Formula, Space group, System, Functional, γ_surf [J/m^2]
Te6AgSn, "P-6m2, no. 187", (30-31) face, ML-r²SCAN, 0.2
NiBe2Ru2, "P4/mbm, no. 127", (201) face, ML-r²SCAN, 2.5
LiZnBiP, P212121, (100) surface, ML-r²SCAN, 0.4
WReTe4, P2/m, (100) surface, ML-r2SCAN+rVV10, 0.2
GaSb, "F-43m, no. 216", (110) face, ML-r²SCAN, 0.6
CaScBi, I4/mmm, (001) surface, ML-GGA-PBEsol, 0.5
ZnRh2Y, "P4/mmm, no. 123", (102) face, ML-r²SCAN, 1.6
Y3Ni2SnGe3Pt7, "P-4m2, no. 115", (001) face, ML-r²SCAN, 1.3